CaCdCuGeTe2Se2 (P-1), temperature: 300; ML-r²SCAN; mean lattice thermal conductivity with one isotope of each element at 300 K by the Boltzmann equation in r2SCAN: 0.78 W/(m K)
Nb<sub>2</sub>Cr<sub>2</sub>O<sub>11</sub> (R-3m), temperature: 300 K; ML-r2SCAN+U; isotopically pure lattice thermal conductivity: 1.98 W/(m K)